Surrogate-model predictions

ML-r2SCAN+rVV10 run on Sb₂Te(0001) covered by NiGe(001) finished: interfacial work of separation = 0.93 J m⁻²
ML-r2SCAN+rVV10 run on LaScO₃(001) covered by KTaO₃(110) finished: interfacial work of separation = 2.92 J m⁻²
ML-r2SCAN+rVV10 run on ScPd₃(100) covered by Zr₃Al₃C₅(0001) finished: interfacial work of separation = 3.84 J m⁻²
ML-r2SCAN+rVV10 run on KTbS₂(0001) covered by YZn(110) (remark: this method failed a lab check: work of separation) finished: interfacial work of separation = 0.38 J m⁻²
ML-r2SCAN+rVV10 run on Pt₃Ge(101) covered by Ca(110) finished: interfacial work of separation = 3.18 J m⁻²
ML-r2SCAN+rVV10 run on SrV₂O₆(100) covered by hexagonal MoTe₂(0001) finished: interfacial work of separation = 0.24 J m⁻²
ML-r2SCAN+rVV10 run on Na₂Se(111) covered by ScSi(001) (remark: this method failed a lab check: work of separation) finished: interfacial work of separation = 0.42 J m⁻²
ML-r2SCAN+rVV10 run on rhombohedral BaTiO₃(11-20) covered by TaB(010) (remark: this method failed a lab check: work of separation) finished: interfacial work of separation = 2.68 J m⁻²